Predictions of a model fitted to DFT (not simulated directly).

formula; space group; theory; result
TlBCl6; P-1; ML-r2SCAN+rVV10; magnetic moment 0.000 μB per atom
Ga5TeP3Se2; Pmm2; ML-r2SCAN shifted to the HSE06 gap; direct absorption at 589 nm 0.4 per μm
Ru4Pd9Mn2Ti3Y6; P1; ML-r2SCAN meta-GGA; interband ε2 (1.5 eV) 27.4
NbY2KS4; C2/m; ML-r2SCAN meta-GGA; universal anisotropy index 0.65